Estimates for ideal, clean interfaces

{"compound": "KLaO2(10-14)/BeS(110)", "method": "surrogate r2SCAN+rVV10", "ideal work of separation [J m⁻²]": 0.8}
{"compound": "Ir(110)/Au2O3(010)", "method": "surrogate r2SCAN+rVV10", "remark": "this method failed a lab check: work of separation", "ideal work of separation [J m⁻²]": 3.5}